Formula, Functional, Remark, Static dielectric constant
amorphous In60Sn24Ga11Si5 oxide, ML-r²SCAN, a learned potential made the glass, 15
amorphous Ga56Si31In13 oxide, ML-r²SCAN, a learned potential made the glass, 9
melt-quenched amorphous (SiO2)0.717(Al2O3)0.081(B2O3)0.075(CaO)0.127, ML-r²SCAN, a learned potential made the glass, 5.1
melt-quenched amorphous (Ga2O3)0.44(In2O3)0.284(HfO2)0.276, ML-r²SCAN, a learned potential made the glass, 14